ML estimates for known or invented materials (not calculations)

ML-r²SCAN run on Ag2PdSi5S12(113) (P4/nbm, no. 125) finished: ionization energy = 5.70 eV
ML-r²SCAN run on BiO(NO3) (Aem2, no. 39), (100)-oriented surface finished: ionization energy = 8.16 eV
ML-r²SCAN run on Ba3SeO6(32-1) (C2/m, no. 12) finished: ionization energy = 4.60 eV
ML-r²SCAN run on LiAl7O2N6(211) (Pmc21, no. 26) finished: ionization energy = 5.16 eV
ML-r2SCAN+U+rVV10 run on CuNbO3(11-1) (P21/c, no. 14) finished: ionization energy = 5.90 eV
ML-r²SCAN run on Nd4ThSi2O12 (C2/m), (201) surface (remark: 4f levels left out) finished: ionization energy = 6.01 eV
ML-r²SCAN run on Ba3Ga3N5(10-1) (P-1, no. 2) finished: ionization energy = 2.10 eV
ML-r2SCAN+rVV10 run on HgInYSe4(001) (P-1, no. 2) finished: ionization energy = 6.10 eV